## Sc5Pb3–ZnO(0001) interface
ML-r²SCAN results
interfacial energy: -4.51 J/m2

## CoBO4·2H2O [No. 14]
ML-r²SCAN+U results
shear modulus μ: 46.6 GPa

## SrHgTe2 (strontium mercury telluride) [No. 122]
ML-r²SCAN+rVV10 results
E_form: -0.93 eV atom⁻¹

## Gd24Co2Pd3S2 [Pm]
ML-r²SCAN results
E_form: -0.44 eV atom⁻¹

## IrSr3 [R-3c], (10-14) surface
ML-r²SCAN results
work function: 2.56 eV

## LuFe2SiC [No. 63]
ML-r²SCAN results
shear modulus μ: 87 GPa

## Ba2Sr4In9Ge3 (barium strontium indium germanide) [No. 2]
ML-r²SCAN results
predicted electronic band gap: 0.00 eV

## MnRhGa2 intermetallic [No. 225], (110) facet
ML-r²SCAN results
work function: 4.62 eV